Estimates for ideal, clean interfaces

Compound	Functional	Remark	Work of separation [J/m²]
Tl(0001)–YF3(111) interface	ML-predicted r2SCAN+rVV10	this method failed a lab check: a work of adhesion's change between two substrates	0.37
α-Al(110) on top of tetragonal CuAl2(110)	ML-predicted r2SCAN+rVV10	-	1.86